Estimates for ideal, clean interfaces

When NbAs(101) grown on ZnTe(110) is calculated with ML-estimated r2SCAN+rVV10 (remark: this method failed a lab check: work of separation), the work of separation is 1.34 J/m². When Cmcm HfGe2(010) on Fm-3m BaO(100) is calculated with ML-estimated r2SCAN+rVV10 (remark: this method failed a lab check: work of separation), the work of separation is 1.9 J/m².